Estimates for ideal, clean interfaces

{"formula": "hexagonal AlN(0001)B/4H SiC(0001)B interface", "xc": "estimated r2SCAN+rVV10", "work of separation [J m-2]": 3.47}
{"formula": "tetragonal Ba3In2O6(001)/cubic RbMnF3(100) interface", "xc": "estimated r2SCAN+rVV10", "work of separation [J m-2]": 1.79}
{"formula": "Hf(0001)/cubic perovskite-type SrMoO3(110)", "xc": "estimated r2SCAN+rVV10", "remark": "this method has passed no lab check, and failed one on pairs that react", "work of separation [J m-2]": 3.41}
{"formula": "hexagonal TaB2(0001)/rhombohedral Al2O3(11-23) interface", "xc": "estimated r2SCAN+rVV10", "remark": "this method failed a lab check: work of separation", "work of separation [J m-2]": 2.26}
{"formula": "Fm-3m Ag(100) on P4/mmm CoPt(101)", "xc": "estimated r2SCAN+rVV10", "work of separation [J m-2]": 2.7}
{"formula": "trigonal MgO2H2(0001)/cubic PrN(100) interface", "xc": "estimated r2SCAN+rVV10", "work of separation [J m-2]": 0.72}
{"formula": "tetragonal MgAs4(101)/hexagonal ZnO(10-10) interface", "xc": "estimated r2SCAN+rVV10", "work of separation [J m-2]": 1.21}
{"formula": "antifluorite Mg2Si(111)/hexagonal Si3N4(0001) interface", "xc": "estimated r2SCAN+rVV10", "work of separation [J m-2]": 2.66}
{"formula": "cubic Laves phase PrPt2(110)/hexagonal ZrB2(10-11) interface", "xc": "estimated r2SCAN+rVV10", "work of separation [J m-2]": 3.39}
{"formula": "Fm-3m Yb(100) on I4/mcm CoSn2(110)", "xc": "estimated r2SCAN+rVV10", "work of separation [J m-2]": 2.11}
{"formula": "Pu2C3-type Y2C3(110)/β-ThCl4(101) interface", "xc": "estimated r2SCAN+rVV10", "remark": "this method failed a lab check: work of separation", "work of separation [J m-2]": 1.42}
{"formula": "tetragonal V5Si3(101)/hexagonal LaZn5(11-21) interface", "xc": "estimated r2SCAN+rVV10", "work of separation [J m-2]": 3.5}
{"formula": "trigonal Ti3O(10-10)/cubic Mo3Ge(100) interface", "xc": "estimated r2SCAN+rVV10", "work of separation [J m-2]": 4.51}
{"formula": "cubic Ni3Ge(100)/cubic ScPt(110) interface", "xc": "estimated r2SCAN+rVV10", "work of separation [J m-2]": 3.94}
{"formula": "CsCl-type PrHg(110)/orthorhombic AlInN2(010) [wurtzite (10-10)] interface", "xc": "estimated r2SCAN+rVV10", "remark": "this method failed a lab check: work of separation", "work of separation [J m-2]": 2.51}
{"formula": "Fe(110) on TiO2(101) (anatase structure)", "xc": "estimated r2SCAN+rVV10", "remark": "this method failed a lab check: a work of adhesion's change between two substrates", "work of separation [J m-2]": 1.5}
{"formula": "zircon-type GdVO4(110)/trigonal CaMg2N2(0001) interface", "xc": "estimated r2SCAN+rVV10", "work of separation [J m-2]": 1.07}
{"formula": "orthorhombic Y4C5(110)/cubic Si(111) interface", "xc": "estimated r2SCAN+rVV10", "remark": "this method failed a lab check: work of separation", "work of separation [J m-2]": 2.62}
{"formula": "Pm-3m YbIn(111) on R-3m Bi2Se3(0001)", "xc": "estimated r2SCAN+rVV10", "remark": "this method failed a lab check: work of separation", "work of separation [J m-2]": 0.98}
{"formula": "cubic Ba3SnO(100)/B2 TiTc(110) interface", "xc": "estimated r2SCAN+rVV10", "work of separation [J m-2]": 2.05}
{"formula": "spinel MgIn2S4(100)/orthorhombic CoAsS(010) interface", "xc": "estimated r2SCAN+rVV10", "work of separation [J m-2]": 0.67}
{"formula": "Pbcn W2C(010) on Fm-3m Ag(111)", "xc": "estimated r2SCAN+rVV10", "work of separation [J m-2]": 2.87}
{"formula": "tetragonal Ta2Se(001)/cubic CaSe(100) interface", "xc": "estimated r2SCAN+rVV10", "remark": "this method failed a lab check: work of separation", "work of separation [J m-2]": 0.39}
{"formula": "orthorhombic BiVO4(010)/monoclinic InTaO4(010) interface", "xc": "estimated r2SCAN+rVV10", "work of separation [J m-2]": 1.41}